Machine-learning estimates, not calculations

Formula	Method	Remark	Result
Rh(111) bonded to ZrSi2(001)	ML-predicted r2SCAN+rVV10	this method has passed no lab check, and failed one on pairs that react	ideal work of separation (W_sep) 4.5 J/m2
hexagonal Cd(0001) with a trigonal TiSe2(0001) overlayer	ML-predicted r2SCAN+rVV10	-	separation work 0.7 J/m2
fcc Au(110) with a hexagonal Ru(0001) overlayer	ML-predicted r2SCAN+rVV10	-	separation work 3.2 J/m2
tetragonal TaO2(100) with an orthorhombic PtGe(101) overlayer	ML-predicted r2SCAN+rVV10	-	separation work 0.9 J/m2
cubic CaSe(100) with an antiperovskite Ti3AlC(100) overlayer	ML-predicted r2SCAN+rVV10	this method failed a lab check: work of separation	separation work 1.5 J/m2
Al(111) bonded to Al-terminated Ti2AlC(0001)	ML-predicted r2SCAN+rVV10	this method has passed no lab check, and failed one on pairs that react	ideal work of separation (W_sep) 2.1 J/m2
P213 CoSi(100) on P42/mnm MgF2(110)	ML-predicted r2SCAN+rVV10	this method failed a lab check: work of separation	separation work 0.7 J/m2
Im-3m Fe(110) on P-3m1 TiS2(0001)	ML-predicted r2SCAN+rVV10	this method failed a lab check: work of separation	separation work 2 J/m2
cubic ScPdSb(100) with a MAX-phase Ti2AlN(0001) overlayer	ML-predicted r2SCAN+rVV10	this method failed a lab check: work of separation	separation work 2.8 J/m2
orthorhombic Mo2C(010) with a bct Pa(110) overlayer	ML-predicted r2SCAN+rVV10	-	separation work 4.9 J/m2
tetragonal MoSi2(101) with an orthorhombic Pd3S(111) overlayer	ML-predicted r2SCAN+rVV10	-	separation work 3.7 J/m2
cubic FeNi3(110) with a β′-NbRu(111) overlayer	ML-predicted r2SCAN+rVV10	-	separation work 4.7 J/m2
tetragonal LaCuOS(101) with a tetragonal Ta2Ni(101) overlayer	ML-predicted r2SCAN+rVV10	this method failed a lab check: work of separation	separation work 2.6 J/m2
tetragonal CoPt(101) with a cubic CoAl(110) overlayer	ML-predicted r2SCAN+rVV10	-	separation work 4.5 J/m2
bcc Li(100) with a cubic CoSi(100) overlayer	ML-predicted r2SCAN+rVV10	-	separation work 2.1 J/m2
Im-3m K(100) on Pm-3m LaCd(110)	ML-predicted r2SCAN+rVV10	-	separation work 0.5 J/m2
L12 NbRh3(100) with a trigonal Ta2C(10-10) overlayer	ML-predicted r2SCAN+rVV10	-	separation work 5.7 J/m2
hexagonal MgB2(10-10) with a rutile RuO2(101) overlayer	ML-predicted r2SCAN+rVV10	-	separation work 3.5 J/m2
hexagonal Mo2GaC(0001) with a rhombohedral Zr3O(10-11) overlayer	ML-predicted r2SCAN+rVV10	-	separation work 3.7 J/m2
Fm-3m ScS(100) on P4/nmm ZrSiSe(001)	ML-predicted r2SCAN+rVV10	-	separation work 1.1 J/m2
P21/m TaSe3(001) on Pm-3m YPt3(110)	ML-predicted r2SCAN+rVV10	-	separation work 2.1 J/m2
cubic K2O(111) with a cubic Na2S(111) overlayer	ML-predicted r2SCAN+rVV10	-	separation work 0.7 J/m2
tetragonal PbClF(001) with a cubic Pd3Sn(100) overlayer	ML-predicted r2SCAN+rVV10	this method failed a lab check: work of separation	separation work 0.9 J/m2
fcc Pd(111) with a rhombohedral SrSn2As2(0001) overlayer	ML-predicted r2SCAN+rVV10	-	separation work 2.2 J/m2
fcc Pt(100) with a pyrite-type CuS2(100) overlayer	ML-predicted r2SCAN+rVV10	-	separation work 2.2 J/m2
trigonal MgO2H2(0001) with a hexagonal CaIn2P2(0001) overlayer	ML-predicted r2SCAN+rVV10	-	separation work 0.3 J/m2
orthorhombic LaScO3(100) with a cubic HfRu(110) overlayer	ML-predicted r2SCAN+rVV10	this method failed a lab check: work of separation	separation work 2.3 J/m2
tetragonal ZrH2(101) with an orthorhombic CrB(021) overlayer	ML-predicted r2SCAN+rVV10	-	separation work 4.1 J/m2
cubic SrTe(100) with a half-Heusler ThNiSn(110) overlayer	ML-predicted r2SCAN+rVV10	-	separation work 0.9 J/m2
cubic Li3Sb(100) with a PbFCl-type LaSF(001) overlayer	ML-predicted r2SCAN+rVV10	-	separation work 0.8 J/m2
tetragonal PtS(101) with a cubic BN(110) overlayer	ML-predicted r2SCAN+rVV10	-	separation work 0.7 J/m2
Fm-3m Th(110) on Pmmn TaNi3(010)	ML-predicted r2SCAN+rVV10	-	separation work 4.3 J/m2